actinium cesium oxide (Ac3CsO) (space group Cmcm) | ML-r2SCAN+rVV10 | energy of the lowest-lying plasmon: 7.8 eV
Y5Rh4Lu (space group P4/mmm) | ML-r²SCAN | energy of the lowest-lying plasmon: 11.2 eV
thulium niobium silicide (TmNbSi) (space group P4/nmm) | ML-r²SCAN | energy of the lowest-lying plasmon: 16.9 eV
LaGe6Te18P4Pd3 (space group C2/m) | ML-r²SCAN | energy of the lowest-lying plasmon: 16.3 eV
Ag5InYTe8N (space group Cmm2) | ML-r2SCAN+rVV10 | energy of the lowest-lying plasmon: 14.0 eV
Au14FeZn42Al3La7 (space group P3m1) | ML-r²SCAN | energy of the lowest-lying plasmon: 12.2 eV
intermetallic ScRh4Ga3 (space group Pmmn) | ML-r²SCAN | energy of the lowest-lying plasmon: 16.8 eV
lutetium platinum germanide (Lu4PtGe3) (space group Pmm2) | ML-r²SCAN | energy of the lowest-lying plasmon: 15.5 eV
zirconium mercury carbide (Zr5Hg4C4) (space group P4/nmm) | ML-r²SCAN | energy of the lowest-lying plasmon: 13.8 eV
intermetallic Ti3NbAl2 (space group P-3m1) | ML-r²SCAN | energy of the lowest-lying plasmon: 17.8 eV
iridium germanide (Ir5Ge3) (space group P6_3/mcm) | ML-r²SCAN | energy of the lowest-lying plasmon: 22.2 eV
intermetallic CaYCuNi (space group P4/mmm) | ML-r²SCAN | energy of the lowest-lying plasmon: 11.6 eV